# Values estimated by a neural network for known or invented materials

With ML-r²SCAN, we obtain for Ra5Hg4Sb2 (P-3m1) a solar energy absorption of an opaque layer of 56.2 %.
Calculations on CaMgGaSi2 (I-4m2) with ML-r²SCAN yield an interband imaginary permittivity ε″ at 1.25 eV of 14.6.
Calculations on Sr4HfTiAl7Si7 (P-4m2) with ML-r²SCAN (remark: probably metallic, and in good metals electrons carry most of the heat) yield a minimum lattice contribution to the thermal conductivity of 0.89 W m⁻¹ K⁻¹.
Calculations on C8H15NO2(010) (P-1) with ML-r²SCAN yield a position of filled surface states above the valence band edge of 0.218 eV.
With ML-r²SCAN with spin–orbit coupling, we obtain for Zn13H10BrN3O2 (P-1) a spin-splitting coefficient α for conduction electrons of 0.0000 eV Å.
With ML-r²SCAN, we obtain for La2YRhO6 (Fm-3m) a K/G of 2.79.
Calculations on Ge2S5 (P61) (at 300 K) with ML-r²SCAN+rVV10 yield a frequency below which phonons contribute 50% of κL of 35.7 1/cm.
With ML-r²SCAN, we obtain for VPtGa (P21/m) a Drude plasma energy (maximum over directions) of 5.14 eV.
Calculations on V3Cr2Ni (P4/mmm) with ML-r²SCAN yield a product of resistivity and electron mean free path along the most favourable axis of 10.1 ×10⁻¹⁶ Ω m².
With ML-r²SCAN, we obtain for PtCu2Lu6 (P-3m1) a predicted Eg (with SOC) of 0.00 eV.
Calculations on Ba2Sc2InAg2Au13 (P4/mmm) with ML-r²SCAN yield a N(EF) of 0.396 per eV per atom.
With ML-r²SCAN, we obtain for Pd4Cu3Ga (R3m) a longitudinal sound velocity of 4.81 km/s.
Calculations on TiMgZn2Al2 (P-3m1) with ML-r²SCAN yield an interband imaginary permittivity ε″ at 1 eV of 26.4.
With ML-r²SCAN+rVV10, we obtain for Ba2GeS4 (Pnma) (T = 300 K) a median heat-carrier MFP of 4.1 nm.
Calculations on Fe2(TeO3)3 (ferric tellurite) (Pnma) with ML-r²SCAN+U shifted to the HSE06 gap yield an index of refraction for c-polarized light (589 nm) of 2.21.
Calculations on Ag5Au4Ga (P4/mmm) with ML-r²SCAN yield an interband imaginary permittivity ε″ at 0.5 eV of 95.
Calculations on C16H10Y4O4 (P-1) with ML-r²SCAN+rVV10 yield a density-of-states mass of conduction electrons of 4.2 mₑ.
With ML-r²SCAN, we obtain for TiMn3Sn4 (P-1) a net magnetization of 0.038 T.
Calculations on Ti8PdSn2 (C2/m) with ML-r²SCAN yield a −ε′/ε″ (633 nm) of 0.02.
Calculations on phosphorus substituting for tellurium in ordered Mg0.5Cd0.5Te (P3m1) with ML-r²SCAN+rVV10 with HSE06 band edges (remark: further charges may be stable) yield a (0/−) level's depth below the conduction band minimum of 1.87 eV.
With ML-r²SCAN+U+rVV10, we obtain for Cs7Ni4F15 (P21/c) a spacing between the uppermost valence band and the next one of like spin of 0.000 eV.
Calculations on La3Pt3Ga8 (C2/m) with ML-r²SCAN yield a volume of 19.8 Å^3/atom.
Calculations on Pt6SiSb2 (P-62m) with ML-r²SCAN yield a formation enthalpy with spin-orbit coupling of -0.30 eV per atom.
With ML-r²SCAN, we obtain for a neutral oxygen vacancy in ordered Hf0.25Ti0.75O2 (P2) a net moment change per monovacancy (ΔM_vac) of 0.009 μ_B.